Surrogate-model predictions

Cr$_5$B$_3$(112) with an Ir$_2$Si(100) overlayer by ML-estimated r²SCAN+rVV10 -> separation work 5.07 J m⁻²
RuO$_2$(110) with an Y$_4$C$_5$(110) overlayer by ML-estimated r²SCAN+rVV10 -> separation work 2.97 J m⁻²
hexagonal MoS$_2$(0001) with a LaCd(100) overlayer by ML-estimated r²SCAN+rVV10 (remark: this method failed a lab check: work of separation) -> separation work 1.53 J m⁻²
P63/mmc NiSb(10-10) on Immm Na2PtO2(011) by ML-estimated r²SCAN+rVV10 (remark: this method failed a lab check: work of separation) -> separation work 0.81 J m⁻²
P63/mmc Ti3Al(0001) on I4/mcm Ta5Si3(101) by ML-estimated r²SCAN+rVV10 -> separation work 4.36 J m⁻²
MgSiAs$_2$(110) with a Ni$_2$In$_3$(10$\bar{1}$0) overlayer by ML-estimated r²SCAN+rVV10 (remark: this method failed a lab check: work of separation) -> separation work 1.96 J m⁻²
Mg$_2$NF(101) with a Co$_2$Si(101) overlayer by ML-estimated r²SCAN+rVV10 (remark: this method failed a lab check: work of separation) -> separation work 1.62 J m⁻²
CuBr(110) with a TaN(10$\bar{1}$0) (P$\bar{6}$m2) overlayer by ML-estimated r²SCAN+rVV10 (remark: this method failed a lab check: work of separation) -> separation work 0.52 J m⁻²
Nb$_3$B$_2$(111) with a TaRu(111) overlayer by ML-estimated r²SCAN+rVV10 -> separation work 4.76 J m⁻²
P-43m Cu3NbS4(100) on P4/nmm LiOH(001) by ML-estimated r²SCAN+rVV10 -> separation work 0.53 J m⁻²
GeS(100) with a Sr$_2$Sn(101) overlayer by ML-estimated r²SCAN+rVV10 -> separation work 1.04 J m⁻²
C2/m TaTe2(20-1) on P63/mmc WS2(0001) by ML-estimated r²SCAN+rVV10 (remark: this method failed a lab check: work of separation) -> separation work 0.27 J m⁻²
Cr(110) in contact with Sr-terminated SrZrO$_3$(101) by ML-estimated r²SCAN+rVV10 (remark: this method failed a lab check: a work of adhesion's change between two substrates) -> ideal work of separation (W$_{sep}$) 1.56 J m⁻²
NaI(100) with a ZrRu(110) overlayer by ML-estimated r²SCAN+rVV10 (remark: this method failed a lab check: work of separation) -> separation work 0.76 J m⁻²
Cmcm YSi(111) on Pa-3 RuS2(100) by ML-estimated r²SCAN+rVV10 (remark: this method failed a lab check: work of separation) -> separation work 1.8 J m⁻²
Th(110) with a HoTe(100) overlayer by ML-estimated r²SCAN+rVV10 -> separation work 1.4 J m⁻²
In(001) with a CoSn(20$\bar{2}$1) overlayer by ML-estimated r²SCAN+rVV10 -> separation work 1.76 J m⁻²
AuSn$_4$(001) with a TiRe(111) overlayer by ML-estimated r²SCAN+rVV10 -> separation work 3.44 J m⁻²
IrO$_2$(100) with a V$_2$C(110) overlayer by ML-estimated r²SCAN+rVV10 -> separation work 5.95 J m⁻²
triclinic HfZrO$_4$(001) [baddeleyite (001)] with a Sb$_2$Te(0001) overlayer by ML-estimated r²SCAN+rVV10 (remark: this method failed a lab check: work of separation) -> separation work 0.39 J m⁻²
Fm-3m TiN(100) on P63/mmc Ti(10-11) by ML-estimated r²SCAN+rVV10 -> separation work 3.51 J m⁻²
Cmcm YSi(001) on I41/a BaMoO4(101) by ML-estimated r²SCAN+rVV10 (remark: this method failed a lab check: work of separation) -> separation work 1.12 J m⁻²
Ag(111) in contact with BeAl$_2$O$_4$(101) by ML-estimated r²SCAN+rVV10 (remark: this method failed a lab check: a work of adhesion's change between two substrates) -> ideal work of separation (W$_{sep}$) 0.81 J m⁻²
AuSn$_4$(010) with a Mo(100) overlayer by ML-estimated r²SCAN+rVV10 -> separation work 3.48 J m⁻²
TaRuSb(100) with a Li$_2$Se(110) overlayer by ML-estimated r²SCAN+rVV10 -> separation work 0.92 J m⁻²
CoAl(110) in contact with Sc-terminated ScB$_2$(0001) by ML-estimated r²SCAN+rVV10 (remark: this method has passed no lab check, and failed one on pairs that react) -> ideal work of separation (W$_{sep}$) 3.68 J m⁻²
Fm-3m ZrN(100) on P42/mnm RuO2(100) by ML-estimated r²SCAN+rVV10 -> separation work 3.15 J m⁻²
Pb(100) with a Mo$_3$Te$_4$(01$\bar{1}$2) overlayer by ML-estimated r²SCAN+rVV10 -> separation work 0.55 J m⁻²
Pt$_3$Te$_4$(0001) with an YH$_2$(111) overlayer by ML-estimated r²SCAN+rVV10 -> separation work 1.05 J m⁻²
RbCl(100) with a Nb$_3$Sn(100) overlayer by ML-estimated r²SCAN+rVV10 (remark: this method failed a lab check: work of separation) -> separation work 0.47 J m⁻²
Na(110) on ZrN(001) (rock salt structure) by ML-estimated r²SCAN+rVV10 (remark: this method has passed no lab check, and failed one on pairs that react) -> ideal work of separation (W$_{sep}$) 0.74 J m⁻²
Pd$_3$Sn(100) with a HfTe$_2$(0001) overlayer by ML-estimated r²SCAN+rVV10 -> separation work 1.48 J m⁻²